Estimated by a model fitted to DFT

Compound  Theory  Remark  Work of separation [J/m²]
P-3m1 PtSe<sub>2</sub>(0001) with an I4/mmm TaNi<sub>2</sub>(110) overlayer  ML-estimated r2SCAN+rVV10  -  1.8
R-3 Mo<sub>3</sub>Te<sub>4</sub>(10-11) with a Fm-3m Au(110) overlayer  ML-estimated r2SCAN+rVV10  -  1.2
P2<sub>1</sub>/m ZrSe<sub>3</sub>(001) with a Fd-3m C(100) overlayer  ML-estimated r2SCAN+rVV10  -  1.2
I4mm Pb<sub>2</sub>ZrTiO<sub>6</sub>(110) [perovskite (100)] with a Fm-3m Pt(111) overlayer  ML-estimated r2SCAN+rVV10  this method failed a lab check: work of separation  1.4
Fm-3m CoSi<sub>2</sub>(110) with a Cmcm ScGe(001) overlayer  ML-estimated r2SCAN+rVV10  -  2.5
P6<sub>3</sub>mc CdBr<sub>2</sub>(0001) with a Pm-3m YPt<sub>3</sub>(110) overlayer  ML-estimated r2SCAN+rVV10  this method failed a lab check: work of separation  0.9
P6<sub>3</sub>/mmc Zr<sub>2</sub>N<sub>2</sub>S(0001) with a P6<sub>3</sub>/mmc Mg(0001) overlayer  ML-estimated r2SCAN+rVV10  this method failed a lab check: work of separation  1
P6<sub>3</sub>/mmc Cd(0001) with a P6/mmm MgB<sub>2</sub>(0001) overlayer  ML-estimated r2SCAN+rVV10  -  1.8
P-3m1 TiTe2(0001) on Fm-3m Cu(110)  ML-estimated r2SCAN+rVV10  -  1.3
Pm-3m TmMg(100) on Fd-3m YRh2(111)  ML-estimated r2SCAN+rVV10  -  3.3
I4/mmm Hf<sub>3</sub>Te<sub>2</sub>(001) with a P6<sub>4</sub>22 TaSi<sub>2</sub>(10-11) overlayer  ML-estimated r2SCAN+rVV10  -  0.7
P3<sub>1</sub>21 Te(10-10) with a Pnma SnSe(100) overlayer  ML-estimated r2SCAN+rVV10  -  0.4
Cmc21 MoP2(010) on R-3m CsICl2(10-11)  ML-estimated r2SCAN+rVV10  this method failed a lab check: work of separation  0.8
I4/mcm CuAl2(211) on P63/mmc Pm(0001)  ML-estimated r2SCAN+rVV10  -  2.7
Cmcm ZrSi(001) on P63/mmc NiAs(10-10)  ML-estimated r2SCAN+rVV10  -  2.4
CuZn(110) coating on CdF<sub>2</sub>(110) (fluorite type)  ML-estimated r2SCAN+rVV10  this method failed a lab check: a work of adhesion's change between two substrates  1.1